Machine-learning estimates for real and hypothetical materials

According to ML-HSE06, PdLi$_{2}$Cl$_{2}$F$_{2}$ (Cmce, #64) has a predicted band-gap energy of 2.74 eV.
At the ML-HSE06 level, Al$_{2}$MgC$_{2}$ (P$\bar{3}$m1, #164) shows a predicted band-gap energy of 2.56 eV.
At the ML-DD-r2SCANH with spin-orbit coupling level, Sr2La2O5 (C2/m) shows a predicted band-gap energy of 5.82 eV.
At the ML-HSE06 level, SnZnCs$_{2}$F$_{6}$ (Fm$\bar{3}$m, #225) shows a predicted band-gap energy of 4.69 eV.
According to ML-HSE06, Al$_{5}$Ba$_{3}$Si$_{9}$N$_{19}$ (Immm, #71) has a predicted band-gap energy of 4.41 eV.
At the ML-DD-RSH-CAM with spin-orbit coupling level, TiCdK$_{2}$O$_{4}$ (I$\bar{4}$, #82) shows a predicted band-gap energy of 6.51 eV.
According to ML-HSE06, In$_{2}$PbTl$_{2}$I$_{6}$ (C2/m, #12) has a predicted band-gap energy of 2.20 eV.
At the ML-HSE06 level, IrMgKF$_{6}$ (P$\bar{3}$1c, #163) shows a predicted band-gap energy of 4.88 eV.
At the ML-HSE06 level, ZrCe$_{3}$Zn$_{4}$N$_{8}$ (R$\bar{3}$m, #166) shows a predicted band-gap energy of 2.26 eV.
At the ML-HSE06 level, Cu$_{2}$AcBa$_{2}$Se$_{5}$ (C2/m, #12) shows a predicted band-gap energy of 0.39 eV.
At the ML-HSE06 level, U$_{2}$LuK$_{3}$O$_{9}$ (P$\bar{3}$m1, #164) shows a predicted band-gap energy of 3.70 eV.
According to ML-GW (G₀W₀@r2SCAN), Ni$_{6}$TeWO$_{12}$ (P4mm, #99) has a predicted band-gap energy of 2.11 eV.
According to ML-HSE06, ZrMg$_{2}$HfS$_{6}$ (R$\bar{3}$, #148) has a predicted band-gap energy of 2.28 eV.
At the ML-HSE06 level, Fe$_{7}$InMn$_{2}$Mg$_{4}$S$_{14}$O$_{48}$ (R3m, #160) shows a predicted band-gap energy of 2.70 eV.
At the ML-GW (G₀W₀@HSE06) level, ZnGeSbP (Cc, #9) shows a predicted band-gap energy of 1.24 eV.
According to ML-HSE06, CdNa$_{4}$As$_{2}$ (C2, #5) has a predicted band-gap energy of 0.85 eV.
At the ML-HSE06 with spin-orbit coupling level, RaBa$_{2}$Te$_{3}$Se$_{12}$ (F$\bar{4}$3m, #216) shows a predicted band-gap energy of 0.91 eV.
According to ML-G0W0 with spin-orbit coupling, NaGaO$_{2}$ (sodium gallate) (R$\bar{3}$m, #166) has a predicted band-gap energy of 6.01 eV.
According to ML-HSE06+D3, PuAg$_{2}$SrCl$_{8}$ (P$\bar{1}$, #2) has a predicted band-gap energy of 1.24 eV.
At the ML-DD-RSH-CAM with spin-orbit coupling level, GaO(OH) (gallium oxyhydroxide) (Pmn2$_{1}$, #31) shows a predicted band-gap energy of 6.90 eV.
According to ML-HSE06, Ga$_{3}$Zn$_{3}$Cs$_{3}$As$_{8}$ (P2$_{1}$/m, #11) has a predicted band-gap energy of 1.03 eV.
According to ML-HSE06, Ag$_{3}$ZnAl$_{3}$Mg$_{3}$Sb$_{8}$ (R$\bar{3}$, #148) has a predicted band-gap energy of 0.00 eV.
At the ML-GW (G₀W₀@r2SCAN) level, Cs6Ba9I16F8 (P213) shows a predicted band-gap energy of 6.12 eV.
At the ML-GW (G₀W₀@r2SCAN) level, Ca3In2F12 (R3m) shows a predicted band-gap energy of 9.21 eV.